A fitted model's guesses for materials that may not exist (not first-principles results).

ML-r2SCAN meta-GGA gives SrMnHf2Se6 (P1) a V/N of 27 Å^3/atom.
ML-r2SCAN meta-GGA predicts that orthorhombic La<sub>3</sub>Co<sub>2</sub>Ge<sub>7</sub> (Cmmm) has a V/N of 20 Å^3/atom.